At the ML-DFT (r2SCAN) level, lithium silver antimonide (Li2AgSb) (space group F-43m) shows a static relative permittivity of 26.2. At the ML-r2SCAN and r2SCAN+rVV10 level, Cd30SiSe32 (space group P-43m) shows a static relative permittivity of 10.2.